Estimates from a network trained on simulations for possibly hypothetical materials (not simulated directly).

[ML-r2SCAN+U] Ag3MoF7 (Cm, #8): effective mass of a hole (m*h) = 6 m₀
[ML-r²SCAN] Ni (Fm-3m), dilute As solute: enthalpy of solution from the pure element = -0.3 eV
[ML-r²SCAN] YCu2Zn4 (I4/mmm, #139): bulk modulus B = 106 GPa
[ML-r²SCAN] HoScGa (Pnma, #62): Drude plasma frequency = 2.0 eV
[ML-r²SCAN] gadolinium monosilicide/gallium nitride (0001) metal-semiconductor junction: specific interface energy γi = 0.5 J/m²
[ML-r2SCAN+U] CaY3Sc3Ti5Cr2O23 (P-1, #2), for T = 300 K: phonon thermal conductivity of the isotopically pure crystal = 4 W/(m·K)
[ML-r²SCAN] La2C2Se (C2/c, #15): estimated VBM–CBM gap = 0.0 eV
[ML-GW (G₀W₀@HSE06)] HgInAsS (R3m, #160): estimated VBM–CBM gap = 0.5 eV
[ML-r²SCAN] crystalline Nb3TaC4/a-Al2O3 stack (remark: a learned potential made the glass): work of separation W_sep without relaxation = 1.2 J/m²
[ML-r²SCAN] DyTaO4 (P2/c), neutral Ta vacancy, Ta-rich: formation energy E_f = 15.1 eV
[ML-r²SCAN] a-SiO2/a-HfO2 heterostructure with a ternary oxide interlayer of 75 cation% W and 25 cation% Th (remark: a learned potential made the glass; this method failed a lab check; the HfO2 is largely crystalline): change in threshold voltage = -0.24 V
[ML-r²SCAN] CeZr7O16 (C2/m, #12): electronic dielectric constant = 5.1
[ML-r²SCAN] Mn4Si (P-1): bulk modulus B = 86 GPa
[ML-r²SCAN] Ti2Ge3 (Immm, #71): estimated VBM–CBM gap = 0.0 eV
[ML-r²SCAN] Ba3Mg3Mo5 (Ccc2, #37): bulk modulus B = 34 GPa
[ML-r²SCAN] AgCuZnSnS4 (210) (Pna21, #33): γ_surf = 0.4 J/m²
[ML-r²SCAN] Mn3SnGe2 (P6/mmm, #191): bulk modulus B = 84 GPa
[ML-HSE06 + spin-orbit coupling] interface of In0.375Ga0.625As0.5625Sb0.4375 with Al0.625Ga0.375As0.5Sb0.5 grown on GaAs(001) (remark: this method failed a lab check): valence-band edge of the first layer above that of the second layer = 0.4 eV
[ML-r2SCAN+rVV10] scandium trialuminide (111)/ditungsten carbide (111) stack (remark: this method failed a lab check): reversible work per unit area to separate the interface into two free surfaces = 3.1 J/m²
[ML-r²SCAN] Mg4Si5Ga (10-2) (P-1, #2): work function = 4.0 eV
[ML-r2SCAN and r2SCAN+rVV10] Ba2HoLaSe5 (Cmc21, #36): static dielectric constant ε0 = 15
[ML-r2SCAN+rVV10] In6Se3S2 (P21/m): estimated VBM–CBM gap = 0.2 eV
[ML-HSE06 on a learned potential's paths] KNiNpS3 (Cmcm, #63), diffusion of interstitial Np, ion charge: 1, path: the easiest: barrier height for migration = 1.4 eV
[ML-HSE06] GeAs2O7 (P21/c, #14): estimated VBM–CBM gap = 4.9 eV
[ML-r2SCAN+rVV10] hexagonal ErInO3: ΔEf = -2.9 eV per atom
[ML-r²SCAN] Ta4Ni2Pt3 (Immm, #71): Drude plasma frequency = 4.5 eV
[ML-r2SCAN+rVV10] Cu2CdSnTe4 (001)/calcium molybdate (112) interface (remark: this method failed a lab check): work per unit area to separate the interface into two free surfaces = 0.4 J/m²
[ML-r²SCAN] NaCdAlF6·H2O (C2/c): effective mass of a hole (m*h) = 13 m₀
[ML-r2SCAN+rVV10] amorphous 38.9Ta2O5–38.9TiO2–15.3WO3–6.9SiO2 (mol%) (remark: a learned potential made the glass): volumetric mass density = 6.2 g/cc
[ML-r2SCAN on a learned potential's paths] Ni4Sb2O9 (P63/m, #176), Ni vacancy hopping, ion charge: 2, path: the easiest: barrier height for migration = 1.5 eV
[ML-r²SCAN] Pt3Ag5 (001) (C2/m, #12): γ_surf = 1.2 J/m²